BiFeO3(11-20) (R3c) contacted by Cu(100) (Fm-3m)
functional: ML-r2SCAN+rVV10 with HSE06 band edges
remark: this method failed a lab check
electron barrier: 1.2 eV

BiInO3(110) (Pna2_1) contacted by Ti3Al(10-10) (P6_3/mmc)
functional: ML-r2SCAN+rVV10 with HSE06 band edges
remark: this method failed a lab check
electron barrier: 1.5 eV

ZnS(110) (F-43m) contacted by ZrPtGe(001) (Pnma)
functional: ML-r2SCAN+rVV10 with HSE06 band edges
remark: this method failed a lab check
electron barrier: 1.2 eV

MgO(100) (Fm-3m) contacted by ScSb(100) (Fm-3m), fit 2
functional: ML-r2SCAN+rVV10 with HSE06 band edges
remark: this method failed a lab check
electron barrier: 3.4 eV

PbZrO3(100) (Pbam) contacted by PdTe(10-10) (P6_3/mmc)
functional: ML-r2SCAN+rVV10 with HSE06 band edges
remark: this method failed a lab check
electron barrier: 2.4 eV

ThCu2P2(0001) (P-3m1) contacted by PdCoO2(01-12) (R-3m)
functional: ML-r2SCAN+rVV10 with HSE06 band edges
remark: this method failed a lab check
electron barrier: 0.1 eV

P-3m1 HfTe2(0001) on I4/mcm BaTe2(112)
functional: ML-r2SCAN+rVV10 with HSE06 band edges
remark: this method failed a lab check
electron barrier: 1.2 eV

CdBr2(0001) (P6_3mc) [4H polytype] contacted by Zr(0001) (P6_3/mmc), fit 2
functional: ML-r2SCAN+rVV10 with HSE06 band edges
remark: this method failed a lab check
electron barrier: 0.4 eV

BiF3(010) (Pnma) contacted by YSi2(10-10) (P6/mmm)
functional: ML-r2SCAN+rVV10 with HSE06 band edges
remark: this method failed a lab check
electron barrier: 1.3 eV

Mg2Ge(111) (Fm-3m) contacted by Hf3Te2(001) (I4/mmm)
functional: ML-r2SCAN+rVV10 with HSE06 band edges
remark: this method failed a lab check
electron barrier: 0.5 eV

GdVO4(110) (I4_1/amd) contacted by VH2(111) (Fm-3m)
functional: ML-r2SCAN+rVV10 with HSE06 band edges
remark: this method failed a lab check; 4f levels left out
electron barrier: 0.5 eV

AlGa3N4(010) (Cm) [wurtzite (11-20)] contacted by PtSb(10-10) (P6_3/mmc)
functional: ML-r2SCAN+rVV10 with HSE06 band edges
remark: this method failed a lab check
electron barrier: 1.7 eV

BeSiN2(010) (Pna2_1) contacted by PdCu3(100) (Pm-3m)
functional: ML-r2SCAN+rVV10 with HSE06 band edges
remark: this method failed a lab check
electron barrier: 3.8 eV

CaMoO4(001) (I4_1/a) contacted by Be(0001) (P6_3/mmc)
functional: ML-r2SCAN+rVV10 with HSE06 band edges
remark: this method failed a lab check
electron barrier: 0.5 eV

BaSnO3(100) (Pm-3m) contacted by TaSe3(10-1) (P2_1/m)
functional: ML-r2SCAN+rVV10 with HSE06 band edges
remark: this method failed a lab check
electron barrier: 0.9 eV

Cs2GeF6(111) (Fm-3m) contacted by NiSb(10-10) (P6_3/mmc), fit 4
functional: ML-r2SCAN+rVV10 with HSE06 band edges
remark: this method failed a lab check
electron barrier: 3.9 eV

Nd2O2Te(103) (I4/mmm) contacted by Pt(111) (Fm-3m)
functional: ML-r2SCAN+rVV10 with HSE06 band edges
remark: this method failed a lab check; 4f levels left out
electron barrier: 1.5 eV

P63/mmc Os(0001) on F-43m BeS(110), fit 3
functional: ML-r2SCAN+rVV10 with HSE06 band edges
remark: this method failed a lab check
electron barrier: 1.5 eV

I4/mcm CuAl2(101) on R-3c Ga2O3(10-11)
functional: ML-r2SCAN+rVV10 with HSE06 band edges
remark: this method failed a lab check
electron barrier: 0.2 eV

P3121 IrGe4(0001) on Pnma GdAlO3(100)
functional: ML-r2SCAN+rVV10 with HSE06 band edges
remark: this method failed a lab check; 4f levels left out
electron barrier: 2.8 eV

Ba2NF(0001) (R-3m) contacted by NbAs2(20-1) (C2/m)
functional: ML-r2SCAN+rVV10 with HSE06 band edges
remark: this method failed a lab check
electron barrier: 1.4 eV

Cu2CdSiS4(010) (Pmn2_1) contacted by NiTe2(0001) (P-3m1)
functional: ML-r2SCAN+rVV10 with HSE06 band edges
remark: this method failed a lab check
electron barrier: 1.3 eV

AlP(110) (F-43m) contacted by NbAs2(001) (C2/m)
functional: ML-r2SCAN+rVV10 with HSE06 band edges
remark: this method failed a lab check
electron barrier: 0.9 eV

InGaN2(100) (Pmc2_1) [wurtzite (11-20)] contacted by TaB2(0001) (P6/mmm)
functional: ML-r2SCAN+rVV10 with HSE06 band edges
remark: this method failed a lab check
electron barrier: -0.3 eV